Estimates from a network trained on simulations for possibly hypothetical materials

Formula, Space group, Case, Functional, Remark, Result
rhombohedral CsICl2(01-12)/hexagonal Ru(0001), -, -, ML-r²SCAN+rVV10, this method failed a lab check, work of separation 1.68 J/m²
GaAs(110) with a GdB2 overlayer, -, -, ML-r2SCAN, -, interfacial energy γ 0.07 J/m²
Ag2HfO3, Imm2, -, ML-r²SCAN+rVV10, -, predicted Eg 0.84 eV
tetragonal Cu2FeO4 (copper iron oxide), I41/amd, "Cu–Fe exchange defect, charge: 0", ML-r²SCAN+U, -, formation energy of a pair of neighbouring anti-site defects 0.50 eV
tetragonal Mn-Fe-Pt compound MnFePt4, P4/mmm, -, ML-r2SCAN, without LO-TO splitting, maximum zone-center phonon frequency (no LO-TO splitting) 233 cm⁻¹
1L phosphorene contacted by Ir(111), -, -, ML-r²SCAN+rVV10 with HSE06 band edges, this method failed a lab check, φBn 0.39 eV
Se46Sb41S13 glass, -, -, ML-r²SCAN+D3, a learned potential made the glass, predicted electronic band gap ignoring tail states 1.50 eV
Ga43Ta25Si23N9 glass (density 2.914 g/cm³), -, -, ML-r²SCAN+rVV10, a learned potential made the glass, Young's modulus 183 GPa
triclinic LaDyTeCO6F2, P-1, -, ML-HSE06, 4f levels left out, predicted Eg 5.41 eV
"PbSn0.5Ti0.5O3/BiLuO3 heterojunction, pseudomorphic on Ba0.5Pb0.5TiO3(001)", -, -, an ML model of a dielectric-dependent hybrid+SOC, this method failed a lab check, Ev(PbSn0.5Ti0.5O3) - Ev(BiLuO3) -0.41 eV
amorphous Ga31Ta15Se47Si7, -, -, ML-r²SCAN+D3, a learned potential made the glass, formation energy per atom (ΔEf) -0.71 eV per atom
Cu(Mn) alloy at 850 K, -, -, ML-r2SCAN, -, free energy of grain boundary segregation -0.23 eV
"In0.125Ga0.875As0.1875Sb0.8125/AlGaSb (Al fraction 0.125) heterojunction, pseudomorphic on GaSb(001)", -, -, ML-HSE06+SOC, this method failed a lab check, Ec(Al0.125Ga0.875Sb) - Ec(In0.125Ga0.875As0.1875Sb0.8125) 0.35 eV
Ba3VS5, I4/mcm, -, ML-r²SCAN+rVV10, -, bulk modulus B0 44.6 GPa
BaAl2O(BO3)2, R32, "Na on Ba's site, in the growth that favours it most", ML-r²SCAN with HSE06 band edges, further charges may be stable, formation energy with the Fermi level at midgap 0.67 eV
CdSe(10-10) with a Zr3Si2 overlayer, -, -, ML-r²SCAN with HSE06 band edges, this method failed a lab check, φBn -0.22 eV
monoclinic ordered Ca2.5Sr0.5ZnSi2O8 (310), C2, -, ML-r2SCAN, -, surface energy 1.08 J/m²
"SrHfO3/Ba0.5Sr0.5TiO3 heterojunction, pseudomorphic on SrTiO3(001)", -, -, an ML model of a dielectric-dependent hybrid+SOC, this method failed a lab check, Ev(SrHfO3) - Ev(Ba0.5Sr0.5TiO3) -0.76 eV
cubic Ti-Nb-Mo compound TiNb2Mo, F-43m, -, ML-r2SCAN, -, modulus of rigidity 30.1 GPa
monoclinic Ti12Al3P3C4N2, P2, -, ML-r2SCAN, -, predicted Eg 0.00 eV
1L WSe2 contacted by CuZn(110), -, -, ML-r²SCAN+rVV10 with HSE06 band edges, this method failed a lab check, φBn 0.66 eV
Sr(001) on an Al2SiO5(001) (andalusite structure) substrate, -, -, ML-r²SCAN+rVV10 with HSE06 band edges, -, φBn 1.89 eV
ZrO2-doped SiO2 glass (22 mol% ZrO2), -, -, ML-r²SCAN with HSE06's shift, a learned potential made the glass; this method failed a lab check, predicted Tauc optical gap 6.00 eV
Ag(001) on an Al-ended AlB2(0001) (aluminium diboride structure) substrate, -, -, ML-r²SCAN+rVV10, this method failed a lab check, work of separation 2.17 J/m²
triclinic Lu3V8SO24, P1, -, ML-HSE06, -, predicted Eg 2.17 eV
amorphous Ti57Si33Mg10 oxide, -, -, ML-r2SCAN, a learned potential made the glass, predicted Eg (with band tails) 2.95 eV
monoclinic Ca6SnO8 (calcium tin oxide), C2, -, ML-HSE06, -, ΔEf -2.75 eV per atom
hexagonal Np-Ga compound Np5Ga3, P63/mcm, -, ML-r2SCAN, -, predicted Eg 0.00 eV
trigonal AgScTe2 (silver scandium telluride), P-3m1, "(10-12) face, from the bulk band edges", ML-r2SCAN, -, valence band maximum below the vacuum level 4.93 eV
Hf0.51Al0.49O1.3N0.3 glass, -, -, ML-r2SCAN, a learned potential made the glass, εs 15.4
La2Mg2Te5, P-43m, Mg on Te's site, ML-r²SCAN+rVV10 with HSE06 band edges, further charges may be stable, (0/-1) defect level above the top of the valence band 1.54 eV
monoclinic NbTe2(20-1)/hexagonal Ru(0001), -, -, ML-r²SCAN+rVV10, this method failed a lab check, work of separation 1.92 J/m²